These calculated values have been blurred a little, so none is exact

HfO2 (space group Pca21), C on O's site next to C on O's site by approximate HSE06 (remark: a level of C_O–C_O may be missing) → binding energy of the complex (> 0 is attractive) for (C$_{\mathrm{O}}$–C$_{\mathrm{O}}$)[0] from C$_{\mathrm{O}}$[0] + C$_{\mathrm{O}}$[0] 5.22 eV